Surrogate-model predictions

formula & space group & case & method & binding energy E$_{b}$ for neutral pair from neutral constituents (positive if bound) [eV] \\
\hline
4H-SiC & P63mc & Si on C's site next to interstitial Ni & ML-estimated HSE06 hybrid DFT & 0.56 \\